amorphous (La2O3)0.449(SiO2)0.464(TiO2)0.087 | ML-r2SCAN meta-GGA (remark: a learned potential made the glass) | estimated electronic gap counting tail states 3.99 eV
Cmcm TiSi2(010) on Fm-3m MgO(100) | ML-r²SCAN+rVV10 with HSE06 band edges (remark: this method failed a lab check) | Schottky barrier height for electrons 2.36 eV